Machine-learning estimates for possibly hypothetical materials.

With ML-r2SCAN+rVV10, we obtain for AuBi2Cu2In (P4/nmm, #129) a formation energy with spin-orbit coupling of 0.08 eV/atom.
With ML-r2SCAN, we obtain for BaMg2O2SSeSr (P-1, #2) an estimated least direct gap of 3.42 eV.
With ML-r2SCAN and r2SCAN+rVV10, we obtain for Hg3BiSe4F (C2) an ionic permittivity of 20.0.
With ML-r2SCAN, we obtain for GeLa4Pt8Sn7 (I4/mmm, #139) a longitudinal sound speed of 3.66 km/s.
With ML-r2SCAN+U, we obtain for Br6Ca2Cd2O (P-3m1, #164) a hole density of states mass of 5.2 m_e.
Calculations on MoPt5W2 (I4/mmm, #139) with ML-r2SCAN yield a cohesive energy with spin-orbit coupling of 6.03 eV/atom.
Calculations on AuGa3Te8Y2 (P-1, #2) with ML-r2SCAN yield a strongest infrared line's intensity of 568 km/mol.
Calculations on C20H26MnN4O12Se2 (P-1, #2) with ML-r2SCAN+rVV10 yield a net moment of 0.076 μB per atom.